AuSn on Si(110), with segregated Se was studied in ML-r2SCAN with HSE06 band edges (remark: this method failed a lab check), where its electron barrier equals 0.50 eV. a Ca$_2$ZnN$_2$(001) [I4/mmm]/Li$_2$CeP$_2$(0001) [P$\bar{3}$m1] junction was studied in ML-r2SCAN+rVV10 with HSE06 band edges, where its valence offset (film less substrate) equals 0.41 eV.